Values estimated by a neural network for materials that may not exist:

Cs2TeSe3 (P21/c) by ML-r²SCAN+rVV10 => hole mass 6 m_e
ZnGe₂O₅ (P-1) by ML-r²SCAN+rVV10, averaged at 300 K => mean hole mass 4 mₑ
Cu₆Ca₃Li₂Si₆S₁₃ (P3₂21) by ML-DFT (r2SCAN) => hole mass 1.6 m_e
Rb₅HCl₄ (Immm) by ML-r²SCAN+rVV10 => hole mass 6 m_e